Within ML-r²SCAN, a neutral O vacancy in EuPt2(SO4)4 (C2/m) (O-rich) is found to have a defect formation enthalpy ΔHf of 1.99 eV.
A neutral Al vacancy in Al4TiC4 (P63mc, No. 186) (at the Al-rich extreme) was studied in ML-r²SCAN, where its defect formation enthalpy ΔHf equals 3.54 eV.